{"formula": "La2Hf2O7", "sg": "Fd-3m", "xc": "ML-r2SCAN+rVV10, quasi-harmonic to first order", "mean linear thermal expansion at 300 K by r2SCAN [10⁻⁶/K]": 8.7}
{"formula": "Sr7Cu2Si2O12", "sg": "I4/m", "xc": "ML-r2SCAN, quasi-harmonic to first order", "mean linear thermal expansion at 300 K by r2SCAN [10⁻⁶/K]": 11.7}
{"formula": "W5Ni3", "sg": "I4/mcm", "xc": "ML-DFT-r2SCAN", "mean linear thermal expansion at 300 K [ppm/K]": 6.5}
{"formula": "La6Pd7Al16", "sg": "Fm-3m", "xc": "ML-DFT-r2SCAN", "mean linear thermal expansion at 300 K [ppm/K]": 11.6}